Estimated by a model fitted to DFT

Compound  Symmetry  System  Functional  Remark  Result
diamond-cubic Ge  Fd-3m  interstitial Mn next to interstitial vanadium (V, which isn't a vacancy)  ML-estimated HSE06  shallow levels aren't counted  E(+1/0) - E_VBM 0.48 eV
Hf0.5Zr0.5O2 in hafnia's polar orthorhombic form, with Hf and Zr in alternate (001) planes  -  C_Zr-Ge_Zr pair  ML-estimated HSE06  shallow levels aren't counted  location of ε(+2/+1) above the valence band edge 0.69 eV
α-quartz SiO2  -  nearest-neighbor pair of an oxygen atom at an interstitial site and substitutional cadmium on the silicon sublattice  surrogate HSE06  shallow levels aren't counted  0/-1 thermodynamic level (from VBM) 2.02 eV
beta-Si3N4  P63/m  first-neighbour pair formed by Ge substituting for Si and a single Re atom replacing Si  ML-HSE06  shallow levels aren't counted  location of ε(+2/+1) above the valence band edge 0.94 eV
InGaZnO4  P2/m  N on O's site next to Zr on In's site, an ordered alloy  ML-HSE06  shallow levels aren't counted  (+6/+5) level measured from the valence band maximum 0.25 eV
tetragonal rutile SnO2  -  complex formed by C replacing Sn and a vanadium interstitial defect  estimated hybrid DFT (HSE06)  shallow levels aren't counted  transition level above valence band (+2/+1) 2.18 eV
CaF2  Fm-3m  interstitial Ca next to interstitial N  ML-predicted HSE06  shallow levels aren't counted  ε(0/-1) above the valence band maximum 9.27 eV
baddeleyite-type HfO2  -  N occupying one O site and the Fe-on-Hf substitution on neighbouring sites  estimated HSE06  shallow levels aren't counted  location of ε(-2/-3) above the valence band edge 3.87 eV
4H-SiC  -  interstitial carbon next to a sodium atom at an interstitial site  ML-estimated HSE06  shallow levels aren't counted  energy of the +3/+2 transition above the valence band top 0.32 eV
bromellite (BeO)  -  Ga_O-Cu_i pair  ML-estimated HSE06  shallow levels aren't counted  -1/-2 charge-state transition energy above the VBM 6.78 eV
monoclinic ZrO2  P21/c  substitutional Fe on the Zr sublattice next to an extra, interstitial C atom  estimated HSE06  shallow levels aren't counted  0/-1 level relative to the VBM 3.3 eV
bulk 2H-WS2  -  nearest-neighbor pair of a Co_i interstitial and a Mg_W substitution  estimated HSE06  shallow levels aren't counted  location of ε(-1/-2) above the valence band edge 0.64 eV
silicon-I  -  complex of interstitial vanadium and substitutional Li  ML-predicted HSE06 hybrid DFT  shallow levels aren't counted  (0/-1) charge transition level above the VBM 1.07 eV
rhombohedral LaAlO3  R-3c  1NN complex of O at a site normally held by La with the Re_Al substitutional defect  ML-predicted HSE06  shallow levels aren't counted  ε(+5/+4) − E_V 1.57 eV
zinc-blende InP  F-43m  niobium atom occupying an indium site next to silicon on the indium site  estimated HSE06  shallow levels aren't counted  energy of the +3/+2 transition above the valence band top 0.46 eV
2H-WSe2  P63/mmc  La substituting for W paired with a P_Se substitution  ML-HSE06  shallow levels aren't counted  transition level above valence band (+1/0) 0.07 eV
alpha-Al2O3  R-3c  La_Al-C_i pair  ML-estimated HSE06  shallow levels aren't counted  ε(-1/-2) referenced to the valence band edge 5.58 eV
bixbyite In2O3  -  Fe_In-W_In complex  ML-HSE06  shallow levels aren't counted  +3/+2 ionization level above the VBM 1.25 eV
wurtzite AlN  -  Cl_N-Si_Al complex  ML-HSE06  shallow levels aren't counted  thermodynamic charge transition level (0/-1) from the valence band 5.44 eV
hafnon, HfSiO4  -  Mo substituting for Hf in the first coordination shell of substitutional Al on the Si site  ML-HSE06  shallow levels aren't counted  position of the 0/-1 level above the VBM 3.65 eV
zinc-blende GaAs  -  Te_As substitutional defect directly beside a single Li atom replacing Ga  estimated HSE06  shallow levels aren't counted  transition level above valence band (0/-1) 0.07 eV
rutile GeO2  -  extra Cr atom between lattice sites in the first coordination shell of a single Co interstitial  estimated HSE06  shallow levels aren't counted  transition level above valence band (+4/+3) 1.6 eV
rutile TiO2  -  Ca on Ti's site next to Fe on Ti's site  ML-estimated HSE06  shallow levels aren't counted  location of ε(-1/-2) above the valence band edge 0.83 eV
zinc-blende AlAs  -  nearest-neighbour configuration of a single Mn interstitial and interstitial Mn  surrogate HSE06  shallow levels aren't counted  thermodynamic +1/0 level above the valence band 1.5 eV
wurtzite ZnO  -  Zn vacancy beside Mn at a Zn site  estimated HSE06  shallow levels aren't counted  -1/-2 level, VBM-referenced 1.94 eV
2H-MoS2  P63/mmc  complex of carbon in place of one sulfur atom and a Hf_Mo substitution  estimated HSE06  shallow levels aren't counted  energy of the 0/-1 transition above the valence band top 0.33 eV
zinc-blende CdTe  -  Cl_Te-Be_i complex  ML-estimated HSE06  shallow levels aren't counted  transition level above valence band (+3/+1) 0.95 eV
bixbyite Y2O3  -  Ta on Y's site next to Zr on Y's site  ML-HSE06  shallow levels aren't counted  transition level above valence band (-1/-2) 5.55 eV
hexagonal La2O3  -  N_O-Be_i complex  ML-estimated HSE06  shallow levels aren't counted  +7/+6 level, VBM-referenced 0.9 eV
zircon, ZrSiO4  -  Fe_Zr-P_Si complex  ML-estimated HSE06  shallow levels aren't counted  transition level above valence band (0/-1) 3.95 eV
wurtzite GaN  P63mc  substitutional In on the Ga sublattice paired with a Cu interstitial  surrogate HSE06  shallow levels aren't counted  +1/-1 ionization level above the VBM 3.11 eV
BN  F-43m  nearest-neighbour configuration of substitutional As on the N site and one Be atom in place of a host B atom  estimated HSE06  shallow levels aren't counted  transition level above valence band (+2/+1) 0.36 eV